At the ML-r²SCAN+rVV10 level, TiS2/single-layer ZrS2 shows a unrelaxed work of separation of 0.25 J/m².
According to ML-r²SCAN+rVV10, NbN (100)/single-layer GaTe has a unrelaxed work of separation of 0.86 J/m².
According to ML-r²SCAN+rVV10, monolayer WSi2N4 on In(001) has a unrelaxed work of separation of 0.31 J/m².
According to ML-r²SCAN+rVV10, ZrN (100)/single-layer HfSe2 has a unrelaxed work of separation of 1.46 J/m².
According to ML-r²SCAN+rVV10, Ru (11-20)/single-layer MoSSe (S side down) has a unrelaxed work of separation of 2.34 J/m².
According to ML-r²SCAN+rVV10, Sb (01-12)/single-layer ZrS2 has a unrelaxed work of separation of 0.37 J/m².
At the ML-r²SCAN+rVV10 level, monolayer MoS2 on ZrTe2 shows a unrelaxed work of separation of 0.26 J/m².
According to ML-r²SCAN+rVV10, Pt (100)/single-layer GaS has a unrelaxed work of separation of 1.28 J/m².
According to ML-r²SCAN+rVV10, Ti (11-20)/single-layer ZrSe2 has a unrelaxed work of separation of 3.29 J/m².
At the ML-r²SCAN+rVV10 level, Sn (101)/single-layer HfS2 shows a unrelaxed work of separation of 0.39 J/m².
According to ML-r²SCAN+rVV10, PdTe2/single-layer phosphorene has a unrelaxed work of separation of 0.33 J/m².
At the ML-r²SCAN+rVV10 level, HfSiS/single-layer arsenene shows a unrelaxed work of separation of 0.27 J/m².
At the ML-r²SCAN+rVV10 level, HfN (100)/single-layer InSe shows a unrelaxed work of separation of 2.21 J/m².
According to ML-r²SCAN+rVV10, TiN (110)/single-layer SnS2 has a unrelaxed work of separation of 4.40 J/m².
At the ML-r²SCAN+rVV10 level, Ca2N/single-layer α-In2Se3 (tetrahedral In down) shows a unrelaxed work of separation of 3.06 J/m².
At the ML-r²SCAN+rVV10 level, Co (0001)/single-layer PtSe2 shows a unrelaxed work of separation of 1.48 J/m².
At the ML-r²SCAN+rVV10 level, Ir (110)/single-layer ZrSe2 shows a unrelaxed work of separation of 1.85 J/m².
At the ML-r²SCAN+rVV10 level, monolayer SnSe2 on Os(0001) shows a unrelaxed work of separation of 5.05 J/m².
According to ML-r²SCAN+rVV10, monolayer GeS on CoSi2(111) has a unrelaxed work of separation of 1.18 J/m².
According to ML-r²SCAN+rVV10, In (101)/single-layer MoS2 has a unrelaxed work of separation of 0.46 J/m².
At the ML-r²SCAN+rVV10 level, Ir (110)/single-layer PdS2 shows a unrelaxed work of separation of 2.65 J/m².
At the ML-r²SCAN+rVV10 level, monolayer arsenene on VN(100) shows a unrelaxed work of separation of 0.66 J/m².
According to ML-r²SCAN+rVV10, Ni (111)/single-layer PdSe2 has a unrelaxed work of separation of 2.60 J/m².
According to ML-r²SCAN+rVV10, Td-WTe2/single-layer MoSSe (S side down) has a unrelaxed work of separation of 0.28 J/m².